| Crystal | Space group | System | Method | Remark | Result |
|---|---|---|---|---|---|
| 1L-MoSe2/NbSe2 interface | - | - | ML-r²SCAN+rVV10 | - | unrelaxed work of separation W_sep 0.32 J m⁻² |
| SiSe2 | Fdd2, orthorhombic | (101) face | ML-RPBE | - | RPBE adsorption energy of N 1.17 eV |
| GaCr6Ba2Te | C2/m, monoclinic | - | ML-r2SCAN | - | unscreened plasma frequency 1.35 eV |
| P21/c Mg3P2O8(011) on R-3m GeSb2Te4(0001) | - | - | ML-r²SCAN+rVV10 with HSE06 band edges | - | valence band offset of Mg3P2O8 with respect to GeSb2Te4 -4.38 eV |
| Zn2Zr3O8 | P4332 | - | ML-HSE06 | - | estimated band gap E_g 5.29 eV |
| AuFeO3 | Cc, monoclinic | - | ML-HSE06 | - | electronic contribution to the dielectric constant 6.84 |
| AlN2O6F | P-1, triclinic | - | ML-r²SCAN+rVV10 | - | electron effective mass 6.1 m0 |
| a-SiO2/(Y,Pm)O_x/a-HfO2 (Y:Pm = 75:25 in the interlayer) | - | - | ML-r2SCAN | a learned potential made the glass; this method failed a lab check; the HfO2 is largely crystalline | ΔV_th -0.435 V |
| Ga2Ti8HfBa | P63/m, hexagonal | - | ML-r2SCAN | - | compression modulus 74 GPa |
| BiLuO3 | P63cm, hexagonal | (11-20) face | ML-r2SCAN | - | ionization potential (IP) 5.17 eV |
| In2Tl3Rb5F18 | P21/c, monoclinic | - | ML-r2SCAN | - | hole effective mass 3.7 m0 |
| Ga2SbSe4 | P4/nnc, tetragonal | H interstitial defect | ML-r²SCAN+rVV10 with HSE06 band edges | further charges may be stable | ε(+/0) − E_v 1.22 eV |
| Al3Te5 | P21/c, monoclinic | - | ML-r2SCAN | - | formation energy from the elements -0.48 eV per atom |
| Rb2CuC2O6 | C2/m, monoclinic | (31-1) face, from the bulk band edges | ML-HSE06 | - | ionization potential (IP) 6.31 eV |
| Mg2Nb | P63/mmc, hexagonal | - | ML-r2SCAN | - | intrinsic resistivity at 300 K 36.0 μΩ·cm |
| Sb(0001) in contact with Zr-terminated SrZrO3(010) | - | - | ML-r²SCAN+rVV10 | this method failed a lab check | ideal work of separation 0.41 J m⁻² |